- tetragonal MgCd$_3$W$_9$Se$_{10}$S$_{42}$ (I$\bar{4}$2m, no. 121): ML-r²SCAN effective e$_{33}$ along the optimum direction 0.09 C/m²
- Sr2VN3 (Cmce): ML-r2SCAN shifted to the HSE06 gap direct absorption onset at α = 10 μm⁻¹ 3.05 eV